Predictions of a model fitted to DFT for known or invented materials (not calculations).

Task: estimate the ML-r²SCAN result for orthorhombic SrMgIn3 (space group Cmcm).
Answer: rms Fermi velocity 7.9 ×10⁵ m/s

Task: estimate the ML-r²SCAN result for rhombohedral NiAl3Ge (space group R3m).
Answer: rms Fermi velocity 9.1 ×10⁵ m/s

Task: estimate the ML-r²SCAN result for La3ZnNi11SbAs2 (space group I4/mmm).
Answer: rms Fermi velocity 2.61 ×10⁵ m/s

Q: What does ML-r²SCAN+U give for monoclinic Ni3Cr(PS4)4 (space group Pm)?
A: The rms Fermi velocity is 1.27 ×10⁵ m/s.

Q: What does ML-r²SCAN give for tetragonal Al2NbIr4Ge3 (space group P-4m2)?
A: The rms Fermi velocity is 3.40 ×10⁵ m/s.

Q: What does ML-r²SCAN+rVV10 give for cubic S4Pt3 (space group I-43d)?
A: The rms Fermi velocity is 3.28 ×10⁵ m/s.

Task: estimate the ML-r²SCAN result for tetragonal Sr2Rh3IrRu4 (space group P-4m2).
Answer: rms Fermi velocity 3.85 ×10⁵ m/s

Task: estimate the ML-r²SCAN result for orthorhombic Tm2S (space group Pnma).
Answer: rms Fermi velocity 2.60 ×10⁵ m/s

Q: What does ML-r²SCAN give for hexagonal Zn5Ru19Sb12 (space group P-62m)?
A: The rms Fermi velocity is 2.52 ×10⁵ m/s.

Task: estimate the ML-r²SCAN result for triclinic Sr6Y4Al12Ni (space group P1).
Answer: rms Fermi velocity 2.44 ×10⁵ m/s

Q: What does ML-r²SCAN give for CaAg4Ga2 (space group P42/mnm)?
A: The rms Fermi velocity is 7.17 ×10⁵ m/s.

Q: What does ML-r²SCAN give for monoclinic Sr2SiAl2 (space group C2/m)?
A: The rms Fermi velocity is 4.19 ×10⁵ m/s.